A fitted model's guesses for materials that may not exist:

With ML-RPBE, we obtain for the (010) facet of MoPd₃Ti₄ (Pm) an adsorption energy of CO calculated with the RPBE functional of -2.01 eV.

With ML-RPBE, we obtain for the (112̄0) facet of Ni₈Y₃Zr (R3m) a RPBE ΔE_ads(*S) of -2.96 eV.